Estimated by a model fitted to DFT

- Ni2Ge(001) on Co2Si(100): ML-estimated r2SCAN+rVV10 interfacial work of separation 4.56 J m⁻²
- Ag2O3(110) on Cr2O3(0001): ML-estimated r2SCAN+rVV10 interfacial work of separation 1.36 J m⁻²
- Pnma Ni2Si(101) on P6222 NbSi2(0001): ML-estimated r2SCAN+rVV10 interfacial work of separation 3.97 J m⁻²
- Ga(001) on Ni(100): ML-estimated r2SCAN+rVV10 interfacial work of separation 3.75 J m⁻²
- Pt2Si3(0001) on TaNi3(100): ML-estimated r2SCAN+rVV10 interfacial work of separation 3.91 J m⁻²
- Ca(110) on cubic La2O3(110): ML-estimated r2SCAN+rVV10 (remark: this method failed a lab check: work of separation) interfacial work of separation 1.4 J m⁻²
- HfIr3(110) on trigonal Si3N4(10-10): ML-estimated r2SCAN+rVV10 (remark: this method failed a lab check: work of separation) interfacial work of separation 3.44 J m⁻²
- Pd(111) on SrMg2Bi2(10-11): ML-estimated r2SCAN+rVV10 (remark: this method failed a lab check: work of separation) interfacial work of separation 1.9 J m⁻²
- Sn(100) on Ta2Si(112) (CuAl2 structure): ML-estimated r2SCAN+rVV10 (remark: this method has passed no lab check, and failed one on pairs that react) interfacial work of separation 2.37 J m⁻²
- Ti3AlN(110) on Au(110): ML-estimated r2SCAN+rVV10 interfacial work of separation 5.05 J m⁻²
- Pm-3m YZn(110) on P-31c Ti6O(0001): ML-estimated r2SCAN+rVV10 interfacial work of separation 3.11 J m⁻²
- YbIn(110) on Rh(111): ML-estimated r2SCAN+rVV10 interfacial work of separation 3.52 J m⁻²
- Cu(111) coating on Al-terminated 211 MAX-type Ti2AlC(0001): ML-estimated r2SCAN+rVV10 (remark: this method has passed no lab check, and failed one on pairs that react) interfacial work of separation 3.21 J m⁻²
- Nb(111) on SrMg2N2(0001): ML-estimated r2SCAN+rVV10 (remark: this method failed a lab check: work of separation) interfacial work of separation 2.19 J m⁻²
- Ca(111) coating on HfO2(110) (polar orthorhombic hafnia type): ML-estimated r2SCAN+rVV10 (remark: this method failed a lab check: a work of adhesion's change between two substrates) interfacial work of separation 1.7 J m⁻²
- Ag(001) coating on tungsten carbide-type MoC(10−11): ML-estimated r2SCAN+rVV10 (remark: this method has passed no lab check, and failed one on pairs that react) interfacial work of separation 2.35 J m⁻²
- Hf5Si3(10-10) on Ru5Si3(110): ML-estimated r2SCAN+rVV10 interfacial work of separation 4.87 J m⁻²
- BaZnO2(01-12) on KZnF3(110): ML-estimated r2SCAN+rVV10 interfacial work of separation 1.2 J m⁻²
- Cs2S(001) on orthorhombic CaSnO3(010): ML-estimated r2SCAN+rVV10 interfacial work of separation 0.71 J m⁻²
- Pm-3m NiAl(110) on P4/mmm TiAl(001): ML-estimated r2SCAN+rVV10 interfacial work of separation 4.12 J m⁻²
- KNdTe2(10-14) on SiO2(101) (I-42d): ML-estimated r2SCAN+rVV10 interfacial work of separation 1.58 J m⁻²
- Pm-3m NdCd(110) on Cmm2 V2MoO8(010): ML-estimated r2SCAN+rVV10 (remark: this method failed a lab check: work of separation) interfacial work of separation 3.46 J m⁻²
- CuGaSe2(110) on ScPtSb(110): ML-estimated r2SCAN+rVV10 interfacial work of separation 1.12 J m⁻²
- Fm-3m Cu(111) on F-43m ZnSe(110): ML-estimated r2SCAN+rVV10 (remark: this method failed a lab check: work of separation) interfacial work of separation 1.13 J m⁻²
- PbS(110) on LaOF(100): ML-estimated r2SCAN+rVV10 interfacial work of separation 0.88 J m⁻²
- P6/mmm LaGa2(0001) on R-3 BiI3(01-12): ML-estimated r2SCAN+rVV10 (remark: this method failed a lab check: work of separation) interfacial work of separation 2.31 J m⁻²
- CuCl(100) on SrTiN2(001): ML-estimated r2SCAN+rVV10 interfacial work of separation 1.23 J m⁻²
- TbTe(100) on AgInSe2(110): ML-estimated r2SCAN+rVV10 (remark: this method failed a lab check: work of separation) interfacial work of separation 0.8 J m⁻²
- Ti6Ge5(110) on LuRh2(111): ML-estimated r2SCAN+rVV10 interfacial work of separation 4.27 J m⁻²
- Si(100) on CaMoO4(001): ML-estimated r2SCAN+rVV10 interfacial work of separation 1.49 J m⁻²
- P21212 Pd7Se4(010) on Fd-3m Si(111): ML-estimated r2SCAN+rVV10 (remark: this method failed a lab check: work of separation) interfacial work of separation 2.63 J m⁻²
- ScGe2(010) on tetragonal YSi2(101): ML-estimated r2SCAN+rVV10 interfacial work of separation 2.04 J m⁻²